Neural-network predictions for known or invented materials (not first-principles results).

Crystal, Theory, Remark, Electron barrier [eV]
a-Be₀.₇Mg₀.₃O/GaSb, ML-r2SCAN with hybrid band edges, a learned potential made the glass; this method failed a lab check, 3.02
amorphous Al0.6P0.4O1.16N0.5 on GaN, ML-r2SCAN with hybrid band edges, a learned potential made the glass; this method failed a lab check, 3.19
a-P₀.₈Ti₀.₂O₂.₄/4H-SiC, ML-r2SCAN with hybrid band edges, a learned potential made the glass; this method failed a lab check, 2.37
amorphous Er0.6Dy0.4O1.5 on monolayer WSe2, ML-r2SCAN with hybrid band edges, a learned potential made the glass; this method failed a lab check; 4f levels left out, 2.58
a-Al₀.₆Ge₀.₄O₁.₇/monolayer MoS₂, ML-r2SCAN with hybrid band edges, a learned potential made the glass; this method failed a lab check, 1.28
amorphous Sc0.9Hf0.1O1.55 on InAs, ML-r2SCAN with hybrid band edges, a learned potential made the glass; this method failed a lab check, 3.35
amorphous Er0.7Al0.3O0.91N0.39 on InAs, ML-r2SCAN with hybrid band edges, a learned potential made the glass; this method failed a lab check; 4f levels left out, 2.77
a-Ti₀.₈Hf₀.₂O₂/InP, ML-r2SCAN with hybrid band edges, a learned potential made the glass; this method failed a lab check, 1.36